Properties predicted by machine learning for materials that may not exist (not simulated directly):

C2H8Fe3O10S2 (P21/c); ML-r2SCAN+rVV10; distance to the next conduction band of its spin: 0.01 eV
Na4VCd2Ni2F16 (C2); ML-r2SCAN+U; distance to the next conduction band of its spin: 0.08 eV